Surrogate-model predictions

| Compound | Space group | Case | Theory | Remark | Result |
|---|---|---|---|---|---|
| alpha-Al2O3 | - | nearest-neighbor pair of a K interstitial and Ca at an Al site | ML-estimated HSE06 | - | binding energy (positive if they attract) (Ca_Al(+1) + K_i(+1) → Ca_Al–K_i(+2)) 0.19 eV |
| rhombohedral LaAlO3 | R-3c | Cu_i interstitial beside a Ga_O substitution | ML-estimated HSE06 | - | pair binding energy (Ga_O(-2) + Cu_i(-1) → Ga_O–Cu_i(-3)) 0.81 eV |
| wurtzite AlN | - | Fe substituting Al and migrating via a Al vacancy, q = -4 | estimated r2SCAN | - | hopping barrier for long-range diffusion 2.29 eV |
| wurtzite BeO | - | S on O's site next to interstitial Li | surrogate HSE06 | shallow levels aren't counted | location of ε(+2/+1) above the valence band edge 0.65 eV |
| germanium | - | 1NN complex of Pt occupying one Ge site with an interstitial H atom | ML-estimated HSE06 | - | neutral-state association energy 1.52 eV |
| cubic InP | F-43m | B occupying one In site paired with a single Ti atom replacing In at nearest-neighbour distance | ML-predicted HSE06 | - | binding energy of the +1 complex -0.04 eV |
| monoclinic ZrO2 | - | C on O's site next to P on Zr's site | estimated HSE06 | - | equilibrium binding energy at mid-gap 2.45 eV |
| zinc-blende GaAs | - | Cu at a site normally held by Ga in the first coordination shell of Sb occupying one Ga site | ML-HSE06 | - | binding energy of the complex formed via Cu_Ga(-2) + Sb_Ga(+2) → Cu_Ga–Sb_Ga(0) 1.11 eV |
| Hf0.5Zr0.5O2 in hafnia's polar orthorhombic form, with Hf and Zr in alternate (001) planes | - | strontium in place of one hafnium atom beside aluminum in place of one hafnium atom | estimated HSE06 | shallow levels aren't counted | ε(-1/-3) referenced to the valence band edge 1.85 eV |
| Ga2O3 | C2/m | Ta atom at an interstitial site in charge state +1, β-phase | ML-predicted HSE06 | - | migration barrier 1.27 eV |
| bixbyite In2O3 | - | P on In's site next to Sc on In's site | ML-HSE06 | - | complex binding energy for total charge 0 0.25 eV |
| YOF | R-3m | N interstitial in charge state -1, rhombohedral | ML-predicted r2SCAN | - | migration barrier 1.49 eV |
| diamond | - | Bi_C-Ge_C pair | ML-estimated HSE06 | - | neutral binding energy -1.64 eV |
| GaP | F-43m | Y on Ga moving with a neighbouring V_Ga [-3], zinc-blende | ML-r2SCAN | - | hopping barrier for long-range diffusion 2.33 eV |
| monoclinic HfO2 | P21/c | O atom at an interstitial site beside Na in place of one Hf atom | surrogate HSE06 | shallow levels aren't counted | 0/-1 level relative to the VBM 1.19 eV |
| bixbyite Y2O3 | - | Mg atom occupying an Y site paired with Zr in place of one Y atom | ML-estimated HSE06 | - | defect-pair binding energy for Mg_Y(-1) + Zr_Y(-1) → Mg_Y–Zr_Y(-2) -0.08 eV |
| GaSb-I | - | one Cl atom in an interstitial position as a nearest neighbour of Ga occupying one Sb site | ML-HSE06 | - | pair binding energy at total charge -1 1.03 eV |
| 4H-SiC | P63mc | first-neighbour pair formed by Li occupying one C site and substitutional B on the C site | ML-HSE06 | shallow levels aren't counted | -1/-2 level below the conduction band minimum 1.22 eV |
| silicon | - | In on Si's site next to O on Si's site | ML-predicted HSE06 | shallow levels aren't counted | transition level above valence band (0/-1) 0.99 eV |
| zinc-blende CdTe | - | F on Te's site next to In on Cd's site | ML-estimated HSE06 | - | binding energy (positive if they attract) (F_Te(+1) + In_Cd(+1) → F_Te–In_Cd(+2)) -0.17 eV |
| wurtzite ZnO | P63mc | substitutional As on the O sublattice next to a Cu atom occupying a Zn site | ML-estimated HSE06 | shallow levels aren't counted | ε(+2/+1) − E_V 0.57 eV |
| crystalline InGaZnO4, with Ga and Zn ordered in rows | - | Mn_In-Sc_Zn pair | ML-HSE06 | shallow levels aren't counted | ε(+2/+1) referenced to the valence band edge 0.57 eV |
| In0.5Ga0.5As, with In and Ga in alternate (001) planes (the real alloy is mostly random) | - | diffusing Bi interstitials, q = +1 | estimated r2SCAN | - | migration barrier 0.79 eV |
| fluorite CaF2 | - | Zr_int in the +4 charge state | ML-r2SCAN | - | energy barrier for diffusion (excluding formation) 2.62 eV |
| alpha-quartz SiO2 | - | Na interstitial next to a vacant Si site | ML-estimated HSE06 | shallow levels aren't counted | energy of the 0/-1 transition below the conduction band bottom 5.05 eV |
| wurtzite GaN | - | B at a site normally held by Ga adjacent to the Cu_i defect | ML-HSE06 | - | binding energy (positive if they attract) (Fermi level at the valence band's top) 0.94 eV |
| ZrN | - | H substituting N and migrating via a N vacancy, rock-salt | ML-estimated r2SCAN | - | kinetic barrier to long-range diffusion 2.21 eV |
| β-Si3N4 | - | B in place of one Si atom paired with a Si vacancy | ML-estimated HSE06 | shallow levels aren't counted | -2/-3 charge-state transition energy above the VBM 2.41 eV |
| zircon (ZrSiO4) | - | vacant O site as a nearest neighbour of Hf at a site normally held by Si | ML-estimated HSE06 | - | complex binding energy for total charge -1 0.69 eV |
| rutile SnO2 | - | Cr_i interstitial paired with a Ni atom at an interstitial site | ML-estimated HSE06 | - | fixed-charge binding energy for Cr_i(+2) + Ni_i(+1) → Cr_i–Ni_i(+3) -0.48 eV |
| cubic AlAs | - | K at a site normally held by Al as a nearest neighbour of one O atom in place of a host As atom | ML-HSE06 | - | binding energy (attraction positive) for K_Al(-1) + O_As(+1) → K_Al–O_As(0) 2.27 eV |
| MgO | Fm-3m | nearest-neighbour configuration of As on the O sublattice and substitutional Al on the Mg site | surrogate HSE06 | - | complex binding energy, Al_Mg(+1) + As_O(0) → Al_Mg–As_O(+1) 0.45 eV |